Learned estimates of DFT results for known or invented materials.

When LuAu₃In₂ [#164] is calculated with ML-r2SCAN, the wavelength (dip in reflectance) is 496 nm.
When melt-quenched amorphous Hf-Al-Ta-O (cation ratio Hf:Al:Ta = 66:20:14) is calculated with ML-r2SCAN+rVV10 (remark: a learned potential made the glass), the mean coordination of the cations is 6.03.